Output of a DFT surrogate for materials that may not exist (not calculations).

ML-r2SCAN meta-GGA predicts that Al$_3$Ir$_3$Rh$_2$C$_8$ (P$\bar{3}$1m) has an interband contribution to ε$_2$ at 1.25 eV of 13.4.